These calculated values have been blurred a little, so none is exact

With approximate HSE06, we obtain for the Ge_Si–Mg_Si complex in beta-silicon nitride (remark: Ge_Si–Mg_Si(-2) is lower with its parts further apart; Ge_Si–Mg_Si(-4) has rearranged away from the named sites; some electrons of Ge_Si–Mg_Si(-4) may be the host's own; Ge_Si–Mg_Si(-4) may not be converged) a (2-/4-) thermodynamic transition level above the valence band edge of 4.38 eV. With approximate HSE06, we obtain for the C_Al–Y_Al complex in sapphire (alumina) (remark: the host may rearrange around C_Al–Y_Al(+3)) a (3+/2+) thermodynamic transition level above the valence band edge of -0.01 eV.